# Output of a DFT surrogate for known or invented materials

With ML-DFT (r2SCAN), we obtain for the (20-21) surface of TaTi6Mn6Ga3C10 in P-62m an adsorption energy of C by r2SCAN of 1.97 eV. Calculations on the TiMgCu (001) surface in No. 129 with ML-DFT (r2SCAN) yield an adsorption energy of F by r2SCAN of -2.30 eV. With ML-DFT (r2SCAN), we obtain for the Ho<sub>2</sub>FeSi<sub>2</sub> (001) surface in No. 12 an adsorption energy of H by r2SCAN of -0.78 eV. Calculations on the Ba<sub>3</sub>Nb<sub>2</sub>O<sub>7</sub> (001) surface in No. 139 with ML-DFT (r2SCAN) yield an adsorption energy of H by r2SCAN of -0.24 eV. With ML-RPBE, we obtain for the LaSc<sub>2</sub>Ge<sub>4</sub> (010) surface in No. 71 an adsorption energy of H by RPBE of 0.00 eV. Calculations on the Hf<sub>3</sub>Ni<sub>6</sub>Al<sub>2</sub> (110) surface in No. 229 with ML-RPBE yield an adsorption energy of N by RPBE of -2.24 eV. Calculations on the YZr<sub>2</sub>CN<sub>2</sub> (001) surface in No. 129 with ML-RPBE yield an adsorption energy of H by RPBE of 0.23 eV. With ML-RPBE, we obtain for the HoScOs (010) surface in No. 62 an adsorption energy of H by RPBE of -0.86 eV.